Machine-learning estimates, not calculations

PdGa (110) on top of Ir<sub>3</sub>Ge<sub>7</sub> (110) by ML-predicted r²SCAN+rVV10 → ideal work of separation (W<sub>sep</sub>) 2.45 J m⁻²
Ti (0001) on top of MgWO<sub>4</sub> (010) by ML-predicted r²SCAN+rVV10 (remark: this method failed a lab check: work of separation) → ideal work of separation (W<sub>sep</sub>) 2.93 J m⁻²
CuZn (110) on top of B-terminated aluminium diboride-structured NbB<sub>2</sub> (0001) by ML-predicted r²SCAN+rVV10 (remark: this method has passed no lab check, and failed one on pairs that react) → separation work 2.8 J m⁻²
VNi<sub>3</sub> (101) on top of hexagonal Co (10-11) by ML-predicted r²SCAN+rVV10 → ideal work of separation (W<sub>sep</sub>) 5.07 J m⁻²
LaN (100) on top of InP (100) by ML-predicted r²SCAN+rVV10 → ideal work of separation (W<sub>sep</sub>) 1.23 J m⁻²
VNi<sub>3</sub> (001) on top of K<sub>3</sub>AuO (100) by ML-predicted r²SCAN+rVV10 (remark: this method failed a lab check: work of separation) → ideal work of separation (W<sub>sep</sub>) 1.16 J m⁻²
V<sub>5</sub>Si<sub>3</sub> (101) on top of SrMg (110) by ML-predicted r²SCAN+rVV10 → ideal work of separation (W<sub>sep</sub>) 2.17 J m⁻²
NdTe (100) on top of TiN (100) by ML-predicted r²SCAN+rVV10 → ideal work of separation (W<sub>sep</sub>) 0.83 J m⁻²
Fm-3m Au(100) on Im-3m Mo(110) by ML-predicted r²SCAN+rVV10 → ideal work of separation (W<sub>sep</sub>) 3.76 J m⁻²
NiSi<sub>2</sub> (111) on top of LaCuO<sub>2</sub> (11-20) by ML-predicted r²SCAN+rVV10 (remark: this method failed a lab check: work of separation) → ideal work of separation (W<sub>sep</sub>) 1.22 J m⁻²
TiRu (100) on top of BaZnO<sub>2</sub> (01-12) by ML-predicted r²SCAN+rVV10 (remark: this method failed a lab check: work of separation) → ideal work of separation (W<sub>sep</sub>) 2.57 J m⁻²
VH<sub>2</sub> (111) on top of Au (111) by ML-predicted r²SCAN+rVV10 → ideal work of separation (W<sub>sep</sub>) 2.23 J m⁻²
Ta<sub>2</sub>Te<sub>3</sub> (20-1) on top of MgF<sub>2</sub> (101) by ML-predicted r²SCAN+rVV10 (remark: this method failed a lab check: work of separation) → ideal work of separation (W<sub>sep</sub>) 0.25 J m⁻²
Sn (100) on top of Ba<sub>2</sub>ZnBi<sub>2</sub> (011) by ML-predicted r²SCAN+rVV10 (remark: this method failed a lab check: work of separation) → ideal work of separation (W<sub>sep</sub>) 0.94 J m⁻²
P-6m2 MoC(10-10) on P42/nmc ZrO2(001) by ML-predicted r²SCAN+rVV10 (remark: this method failed a lab check: work of separation) → ideal work of separation (W<sub>sep</sub>) 1.27 J m⁻²
tetragonal PbTiO<sub>3</sub> (210) on top of Li<sub>2</sub>S (110) by ML-predicted r²SCAN+rVV10 → ideal work of separation (W<sub>sep</sub>) 0.94 J m⁻²